ML estimates for possibly hypothetical materials (not first-principles results).

| Formula | Space group | System | Theory | Remark | Result |
|---|---|---|---|---|---|
| Pd4Cu3In | I4/mmm | - | ML-DFT-r2SCAN | - | absolute spin polarisation at the Fermi level 4.4 % |
| BaCaNdBiO6 | P-1 | - | ML-DFT-r2SCAN | - | shear wave velocity 2.87 km/s |
| RbOsS4 | I4_1/a | - | ML-DFT-r2SCAN | - | electron m* (∥ c) 4.7 m_0 |
| Sr2GeSe2O2 | Ama2 | at T = 300 K | ML-r²SCAN+rVV10 | - | wavenumber below which vibrational modes carry 50% of the heat current 43.6 cm^-1 |
| LaMg2Pt4Al | R-3m | - | ML-DFT-r2SCAN | - | imaginary dielectric function ε_2 (interband only) at 1.25 eV 37.9 |
| Ra6N3Cl2F | P-3m1 | - | ML-r²SCAN shifted to the HSE06 gap | - | maximum theoretical PV efficiency for a 0.5-micrometer-thick absorber (direct absorption only) 15.1 % |
| Mo5Fe4Mg | P-3m1 | - | ML-DFT-r2SCAN | - | imaginary dielectric function ε_2 (interband only) at 1.25 eV 45.1 |
| PaZr5Au6 | Cm | - | ML-DFT-r2SCAN | - | cohesive energy 5.19 eV atom⁻¹ |
| Sr3U2Zn3S12 | P-1 | - | ML-r²SCAN+rVV10 shifted to the HSE06 gap | - | maximum theoretical PV efficiency for a 0.5-micrometer-thick absorber (direct absorption only) 21.1 % |
| AlInGaBP4 | I-42d | - | ML-HSE06+D3, of the electrons alone, at long wavelengths | - | refractive index (RI) 2.98 |
| C15H10ClPO4S | P-1 | - | ML-r²SCAN + spin-orbit coupling | - | conduction-band spin splitting Δ_c 0.0 meV |
| Mg2VO2(LaO3) | Pbam | - | ML-r²SCAN+U and HSE06 | - | Δn 0.082 |
| PtSnS4 | C2/m | - | ML-r²SCAN + spin-orbit coupling | - | conduction-band spin splitting Δ_c 0.0 meV |
| Na2Mg4S3 | C2/m | - | ML-DFT-r2SCAN | - | atomic volume 23.0 Å³ per atom |
| TiAuSi2 | Cmcm | - | ML-DFT-r2SCAN | - | real part of the dielectric function at 633 nm 5.7 |
| RbEr2Ag3Te5 | Cmcm | - | ML-r²SCAN+rVV10 | 4f levels left out | estimated smallest same-k valence-to-conduction gap with SOC 1.23 eV |
| MgSc2Ga4 | Immm | - | ML-DFT-r2SCAN | - | daylight transmittance of a 10 nm film 23.1 % |
| C19H19InB | P2_1 | - | ML-r²SCAN+rVV10 shifted to the HSE06 gap | - | optical absorption edge at 10 μm⁻¹ (direct transitions only) 4.02 eV |
| Li16H18Cu3N2O18P4 | P-1 | - | ML-r²SCAN+rVV10 | - | lateral contraction ratio ν 0.272 |
| BeAuGaAl | Cmc2_1 | - | ML-DFT-r2SCAN | - | reflectance at 633 nm 58.1 % |
| Au4ZnSn3 | P4/mmm | - | ML-DFT-r2SCAN | - | wavelength of the dip in reflectivity 626 nm |
| Rb3Fe2F9 | P6_3/mmc | - | ML-r²SCAN+U and HSE06 | - | reflectance R (hν < E_g) 0.0364 |
| LaScO2Se | P4mm | - | ML-DFT-r2SCAN | - | c-axis hole effective mass 3.9 m_0 |
| Mn2HfSnO6 | R3 | - | ML-r²SCAN+U | - | conduction-band effective mass parallel to the ab plane 0.38 m_0 |